Estimated by a model fitted to DFT

{"formula": "Fm-3m NbC(100)/Pm-3m HoRh(100)", "xc": "ML-predicted r²SCAN+rVV10", "interfacial work of separation [J/m^2]": 3.19}
{"formula": "P6_3/mcm Zr5Si3(0001)/Fm-3m K2O(111)", "xc": "ML-predicted r²SCAN+rVV10", "remark": "this method failed a lab check: work of separation", "interfacial work of separation [J/m^2]": 1.97}
{"formula": "P4mm BaTiO3(110)/Fd-3m C(111)", "xc": "ML-predicted r²SCAN+rVV10", "interfacial work of separation [J/m^2]": 1.92}
{"formula": "Fd-3m ScNi2(110)/R-3m PtTe(0001)", "xc": "ML-predicted r²SCAN+rVV10", "interfacial work of separation [J/m^2]": 2.38}
{"formula": "P-6m2 LiPd(0001)/P6/mmm NbB2(0001)", "xc": "ML-predicted r²SCAN+rVV10", "interfacial work of separation [J/m^2]": 4.14}
{"formula": "Pm-3m ThRh3(111)/Pm-3m ScAl3(111)", "xc": "ML-predicted r²SCAN+rVV10", "interfacial work of separation [J/m^2]": 4.01}
{"formula": "Pm-3m CuAu3(100)/I4/mcm Ta2B(001)", "xc": "ML-predicted r²SCAN+rVV10", "interfacial work of separation [J/m^2]": 4.63}
{"formula": "P4/mmm CoPt(001)/P6_3/mmc Hf(10-10)", "xc": "ML-predicted r²SCAN+rVV10", "interfacial work of separation [J/m^2]": 5.34}